{"compound": "Pd9Rh2Pt", "space_group": "#123", "method": "ML-r2SCAN", "average linear thermal expansion coefficient at 300 K [10⁻⁶/K]": 11.3}
{"compound": "Cu2MnV2O8", "space_group": "#64", "method": "ML-r2SCAN+U", "hole effective mass [m0]": 5.1}
{"compound": "MnNi3As3", "space_group": "#38", "method": "ML-r2SCAN+rVV10", "ΔEf [eV/atom]": -0.28}
{"compound": "MoGe2(001)/GaAs(111)B interface", "method": "ML-r2SCAN+rVV10", "remark": "this method failed a lab check", "ideal work of separation (W_sep) [J m-2]": 2.12}
{"compound": "junction between SrGeO3 and LaSc0.5Al0.5O3, coherently strained to (001)-oriented LaAlO3", "method": "an ML model of a dielectric-dependent hybrid with spin–orbit coupling", "remark": "this method failed a lab check", "valence band offset of SrGeO3 with respect to LaAl0.5Sc0.5O3 [eV]": -0.17}
{"compound": "Sr2Mg3O5", "space_group": "Pmmn", "method": "ML-r2SCAN", "shear elastic modulus [GPa]": 70}
{"compound": "La2IrAgC", "space_group": "P4/mmm", "method": "ML-r2SCAN", "ΔEf [eV/atom]": -0.48}
{"compound": "CuPd(110) on MgO(110) (rock salt structure)", "method": "ML-r2SCAN+rVV10 with HSE06 band edges", "Ec − EF at the interface [eV]": 3.47}
{"compound": "YMg2GaP2Pd18", "space_group": "R-3m", "system": "(11-20) surface", "method": "an ML model of the study of adsorption in HSE06 (starting from r2SCAN's structures)", "HSE06 adsorption energy of H2O [eV]": -0.75}
{"compound": "TaS3(10-2) on top of Ca5P3O12F(0001)", "method": "ML-r2SCAN+rVV10 with HSE06 band edges", "remark": "this method failed a lab check", "Ec − EF at the interface [eV]": 5.10}
{"compound": "RbAsP2O7", "space_group": "#14", "method": "ML-r2SCAN", "shear elastic modulus [GPa]": 13.9}
{"compound": "Sc3Ti3SiGe2", "space_group": "#6", "system": "(110) facet", "method": "ML-RPBE", "OH adsorption energy (RPBE) [eV]": -2.42}